At the ML-GW (G0W0@r²SCAN) level, K9Ca2Ag3F16 (R-3, No. 148) shows a predicted E_gap of 6.45 eV.